Surrogate-model predictions

Calculations on N in interstitial configuration carrying total charge +3 in monoclinic HfO2 with ML-estimated r2SCAN yield an energy barrier for diffusion (excluding formation) of 1.55 eV.

With ML-r2SCAN, we obtain for interstitial Sr atoms in charge state +2 in ZrO2 (monoclinic) a diffusion barrier of 2.3 eV.

Calculations on interstitial Mo carrying total charge +4 in α-Al2O3 with ML-predicted r2SCAN yield a diffusion barrier of 4.01 eV.

With estimated r2SCAN, we obtain for the interstitial Pd atom carrying total charge +2 in Si in Fd-3m (diamond-cubic) a diffusion barrier of 0.73 eV.